ML estimates for real and hypothetical materials (not simulated directly).

ML-r2SCAN meta-GGA gives tetragonal Zr$_{5}$Ti$_{5}$Ir$_{4}$Pd$_{2}$Rh$_{4}$ [I$\bar{4}$2m] an unscreened plasma energy of the conduction electrons of 3.3 eV.
ML-r2SCAN meta-GGA gives monoclinic CsReOF$_{6}$ [P2$_{1}$/c] a bulk/shear modulus ratio of 2.3.
ML-r2SCAN meta-GGA gives Cs9Pr2Hf5F35 [Pmm2] an energy spacing of the two uppermost valence bands of 0.00 eV.
ML-HSE06 hybrid DFT gives trigonal Sr$_{10}$(AsO$_{4}$)$_{6}$S(01$\bar{1}$1) [P$\bar{3}$] (from the bulk band edges) an electron affinity χ of 1.2 eV.